Surrogate-model predictions

We ran surrogate HSE on the (Cl$_{\mathrm{i}}$–O$_{\mathrm{i}}$) defect complex in alpha-Al$_2$O$_3$ (R$\bar{3}$c) and found that its binding energy (positive if they attract) (Cl_i(-1) + O_i(0) → Cl_i–O_i(-1)) is 1.51 eV. When the (Al$_{\mathrm{C}}$–K$_{\mathrm{i}}$) defect complex in 4H-SiC is calculated with ML-predicted HSE, the binding energy (positive if they attract) (Fermi level at the conduction band's bottom) is 0.81 eV. When the (As$_{\mathrm{N}}$–Nb$_{\mathrm{Ga}}$) defect complex in alpha-GaN is calculated with estimated HSE, the binding energy (positive if they attract) (between neutral defects) is 0.45 eV. We ran ML-estimated r²SCAN on Ag migration by the interstitial mechanism in SiO2 (P3221) (α-quartz, charge +2) and found that its migration barrier is 0.18 eV. When P on O's site next to interstitial Cl in anatase TiO2 (I41/amd) is calculated with ML-estimated HSE, the binding energy (positive if they attract) (P_O(+5) + Cl_i(+1) → P_O–Cl_i(+6)) is 0.15 eV. When the (La$_{\mathrm{Hf}}$–Ni$_{\mathrm{i}}$) defect complex in monoclinic HfO$_2$ (P2$_1$/c) is calculated with ML-predicted HSE (remark: shallow levels aren't counted), the transition level above valence band (+1/0) is 2.5 eV. When Ca on In's site next to a vacancy of In in zinc-blende InP (F-43m) is calculated with estimated HSE (remark: shallow levels aren't counted), the transition level below conduction band (-1/-2) is 0.33 eV. We ran estimated HSE on the (Li$_{\mathrm{Ge}}$–N$_{\mathrm{O}}$) defect complex in hexagonal GeO$_2$ and found that its binding energy (positive if they attract) (Li_Ge(-2) + N_O(0) → Li_Ge–N_O(-2)) is 1.37 eV.